Surrogate-model predictions

surrogate r²SCAN+rVV10 predicts that Cmc21 Rb2S3(110) on R-3m Sb2Te3(0001) has a work per unit area to separate the interface into two free surfaces of 0.24 J/m².
surrogate r²SCAN+rVV10 predicts that a film of BaMg2Bi2(10-11) on SrSi6N8(100) has a work per unit area to separate the interface into two free surfaces of 1.02 J/m².
surrogate r²SCAN+rVV10 gives Pm-3m HfRu(110) on Pnma SrCaSi(001) (remark: this method failed a lab check: work of separation) a work per unit area to separate the interface into two free surfaces of 1.91 J/m².
surrogate r²SCAN+rVV10 gives V(110) bonded to Ca-ended CaSnO3(010) (remark: this method failed a lab check: a work of adhesion's change between two substrates) a reversible work per unit area to separate the interface into two free surfaces of 1.82 J/m².